According to ML-DFT-r2SCAN, amorphous Ge42Te36Se22 (remark: a learned potential made the glass) has a static dielectric constant of 22.

According to ML-DFT-r2SCAN, amorphous Si81Sr14Mo5 oxide (remark: a learned potential made the glass) has a static dielectric constant of 5.6.

According to ML-DFT-r2SCAN, Hf23.7Lu12.2O60.9N3.2 glass (remark: a learned potential made the glass) has a static dielectric constant of 18.

According to ML-DFT-r2SCAN, amorphous Zr81Ba12Y7 oxynitride with 16% N (remark: a learned potential made the glass) has a static dielectric constant of 23.

According to ML-DFT-r2SCAN, amorphous Nb40S33Ta16Zr11 oxide (remark: a learned potential made the glass) has a static dielectric constant of 15.

At the ML-DFT-r2SCAN level, Zn-Si-Sn-Al-O glass (cation ratio Zn:Si:Sn:Al = 41:37:16:6) (remark: a learned potential made the glass) shows a static dielectric constant of 9.

At the ML-DFT-r2SCAN level, Ta-B-O glass (cation ratio Ta:B = 54:46) (remark: a learned potential made the glass) shows a static dielectric constant of 11.

According to ML-DFT-r2SCAN, amorphous Al59La30Sr11 oxide (remark: a learned potential made the glass) has a static dielectric constant of 14.